Neural-network predictions

Formula, Symmetry, Method, Poisson's ratio
Hf3NbSb2C2, P3m1, ML-r2SCAN meta-GGA, 0.308
Zn7U6O24, P-1, ML-r2SCAN+U, 0.338